Estimated by a model fitted to DFT

{"compound": "I41md NbAs(103) on Immm Nb3B4(001)", "method": "surrogate r²SCAN+rVV10", "work of separation [J/m²]": 3.8}
{"compound": "C2/m CoGe(110) on Pm-3m Ni3Si(110)", "method": "surrogate r²SCAN+rVV10", "work of separation [J/m²]": 3.83}